TaB/β-Ga2O3(001) Schottky junction by ML-r2SCAN with HSE06 band edges (remark: this method failed a lab check) -> n-SBH 0.18 eV
RhPb/c-BN(001) Schottky junction by ML-r2SCAN with HSE06 band edges (remark: this method failed a lab check) -> n-SBH 3.38 eV
Ir/H-terminated diamond(110) Schottky junction by ML-r2SCAN with HSE06 band edges (remark: this method failed a lab check) -> n-SBH 4.91 eV
TaCr2/GaN(0001) Schottky junction by ML-r2SCAN with HSE06 band edges (remark: this method failed a lab check) -> n-SBH 0.57 eV
CoSn2/β-Ga2O3(010) Schottky junction by ML-r2SCAN with HSE06 band edges (remark: this method failed a lab check) -> n-SBH 0.82 eV
VZn3/Si(111) Schottky junction, with Ti segregation by ML-r2SCAN with HSE06 band edges (remark: this method failed a lab check) -> n-SBH 0.41 eV
RhSb on InGaP2(110) by ML-r2SCAN with HSE06 band edges (remark: this method failed a lab check) -> n-SBH 0.94 eV
Co on Si(110) by ML-r2SCAN with HSE06 band edges (remark: this method failed a lab check) -> n-SBH 0.58 eV
Pd3Pb/AlN(000-1) Schottky junction by ML-r2SCAN with HSE06 band edges (remark: this method failed a lab check) -> n-SBH 3.78 eV
ScCo on O-terminated diamond(111) by ML-r2SCAN with HSE06 band edges (remark: this method failed a lab check) -> n-SBH 3.98 eV
Hf3Rh5 on SiGe(110) by ML-r2SCAN with HSE06 band edges (remark: this method failed a lab check) -> n-SBH 0.70 eV
Zr2Rh/ZnTe(001) Schottky junction by ML-r2SCAN with HSE06 band edges (remark: this method failed a lab check) -> n-SBH 1.14 eV